# Properties predicted by machine learning for materials that may not exist

monoclinic CdCs4GeO7Zr in No. 14 by ML-r²SCAN => isotopically pure average lattice thermal conductivity at 300 K (r2SCAN, BTE) 0.7 W/m-K
Cs2LiScBi2 in Ibam, at 300 K by ML-r2SCAN+rVV10 => kL (no isotope scattering) 1.3 W/m-K
KCuIr2S4 in P-3m1, temperature: 300 by ML-r2SCAN+rVV10 => isotopically pure average lattice thermal conductivity at 300 K (r2SCAN, BTE) 10 W/m-K
orthorhombic GaMg2N4Sb in No. 31, at 300 K by ML-r²SCAN => kL (no isotope scattering) 64 W/m-K
orthorhombic Cs3Na2P3Sn in No. 64, at 300 K by ML-r²SCAN => kL (no isotope scattering) 0.8 W/m-K
monoclinic Lu2NaO6V in No. 15, at 300 K by ML-r2SCAN+U => kL (no isotope scattering) 2.5 W/m-K
trigonal BaO6PtTe in No. 149, at 300 K by ML-r²SCAN => kL (no isotope scattering) 9 W/m-K
SrSc2O4 in Fd-3m, at 300 K by ML-r²SCAN => kL (no isotope scattering) 7 W/m-K
orthorhombic ordered GaSe0.5S0.5 in No. 31, at 300 K by ML-r2SCAN+rVV10 => kL (no isotope scattering) 14 W/m-K
Mg4TeSe2S in P-4m2 by ML-r2SCAN+rVV10 => isotopically pure average lattice thermal conductivity at 300 K (r2SCAN, BTE) 11 W/m-K
Hf2N2Se in P63/mmc, at 300 K by ML-r²SCAN => kL (no isotope scattering) 19 W/m-K
monoclinic AlBa2PSi in No. 11 by ML-r²SCAN => isotopically pure average lattice thermal conductivity at 300 K (r2SCAN, BTE) 2.3 W/m-K
monoclinic Al3MgP5Si in No. 4 by ML-r²SCAN => isotopically pure average lattice thermal conductivity at 300 K (r2SCAN, BTE) 36 W/m-K
LiScMo3O8 in P63mc, at 300 K by ML-r²SCAN => kL (no isotope scattering) 15 W/m-K
orthorhombic AsSSi in No. 29, at 300 K by ML-r2SCAN+rVV10 => kL (no isotope scattering) 8 W/m-K
rhombohedral B6O12RaSr2 in No. 148, at 300 K by ML-r²SCAN => kL (no isotope scattering) 1.6 W/m-K